According to ML-DFT-r2SCAN, Co1 Hf1 Pd1 Sc1 (F4̄3m, no. 216) has an imaginary dielectric function ε_2 (interband only) at 1.25 eV of 18.5.